Properties predicted by machine learning for materials that may not exist (not simulated directly)

We ran ML-DFT (r2SCAN) on HfTiBiC [P-6m2] and found that its E_form is -0.68 eV atom⁻¹.
We ran ML-r2SCAN+rVV10 on CuAlSe2(101)/Te3SeO8(001) (remark: this method failed a lab check) and found that its W_sep is 0.38 J/m2.
We ran ML-DFT (r2SCAN) on Ba5Be20Fe2Ru3 [P-42m] and found that its bulk modulus K is 44.7 GPa.
When the point defect Sn_Sb in InSb2S4Cl [C2/m, #12] (in the growth regime where the defect forms most readily) is calculated with ML-r2SCAN+rVV10 with HSE06 band edges (remark: further charges may be stable), the formation energy with the Fermi level at midgap is 0.37 eV.
We ran ML-r2SCAN with HSE06's shift on amorphous Zr74Si19Al7 oxide (remark: a learned potential made the glass; this method failed a lab check) and found that its predicted Tauc gap is 5.28 eV.
We ran ML-DFT (r2SCAN) on Tl5Ni6P3Pd9Pt2 [P63mc, #186] and found that its shear modulus G is 39.3 GPa.
When the point defect Va_Al in Ba2CaAl2As4 [C2/m, #12] is calculated with ML-hybrid DFT (HSE06) (remark: further charges may be stable), the (-/0) charge transition level above the VBM is 0.09 eV.
We ran ML-r2SCAN+rVV10 with HSE06 band edges on O on Te's site in Cd4TeSeS2 [I-42m] (remark: further charges may be stable) and found that its (-/0) charge transition level above the VBM is 2.00 eV.
When a (0001)-oriented surface of Ba2YO3 [P-3m1, #164] is calculated with ML-r2SCAN+rVV10, the surface energy σ is 0.67 J/m2.
When a TiSi/6H-SiC(0001) stack is calculated with ML-r2SCAN with HSE06 band edges (remark: this method failed a lab check), the n-type SBH is 0.91 eV.
We ran ML-DFT (r2SCAN) on Y2Mg3Sn6Ge4 [P4/nmm, #129] and found that its shear modulus G is 26.6 GPa.
We ran ML-PBEsol+SOC on Ti2Rh6Se19S [P4mm] and found that its electron-phonon resistivity at 300 K is 96 μΩ cm.
We ran ML-r2SCAN+rVV10 with HSE06 band edges on P63/mmc AuSn(10-10) on R-3 Te4O9(0001) (remark: this method failed a lab check) and found that its n-type SBH is 0.34 eV.
When the β-Ga2O3/β-(InxGa1−x)2O3 (x = 0.25) interface, coherently strained to (−201)-oriented β-Al0.75In0.25GaO3 is calculated with an ML model of a dielectric-dependent hybrid+SOC (remark: this method failed a lab check), the electron barrier from β-Ga2O3 into β-In0.5Ga1.5O3 is -0.14 eV.
We ran ML-DFT (r2SCAN) on the (110) surface of TiHf [Pnma] and found that its work function φ is 3.61 eV.
When HfSe2 monolayer in contact with RuAl(110) is calculated with ML-r2SCAN+rVV10, the unrelaxed work of adhesion is 1.21 J/m2.
When Sr2BiCdO5 [P21/c] is calculated with ML-hybrid DFT (HSE06), the predicted band-gap energy is 0.36 eV.
We ran ML-r2SCAN+rVV10 on TiZn2PbS7 [R3, #146] and found that its predicted band-gap energy is 0.81 eV.
When Zn3TeSeS [Pmc21, #26] is calculated with ML-r2SCAN+rVV10, the bulk modulus K is 65 GPa.
We ran ML-r2SCAN, quasi-harmonic to first order on WOs3B8 [P63/mmc, #194] and found that its direction-averaged linear expansion coefficient αL(300 K) computed with the r2SCAN functional is 4.5 10⁻⁶/K.
We ran ML-hybrid DFT (HSE06) on Rb2SiHg2AsS6 [P21/c, #14] and found that its predicted band-gap energy is 2.77 eV.
When Y4Mg3Rh2 [P2/m, #10] is calculated with ML-DFT (r2SCAN), the Drude plasma frequency is 2.93 eV.
When SnS2(0001) on a Ba2PCl(0001) substrate, lattice match 2 is calculated with ML-r2SCAN+rVV10 with HSE06 band edges, the hole barrier from SnS2 into Ba2PCl is -1.82 eV.
We ran an ML model of a dielectric-dependent hybrid+SOC on the NaNbO3/KxAg1−xSbO3 (x = 0.5) interface, coherently strained to (001)-oriented CaHf0.75Ge0.25O3 (remark: this method failed a lab check) and found that its electron barrier from NaNbO3 into K0.5Ag0.5SbO3 is -1.61 eV.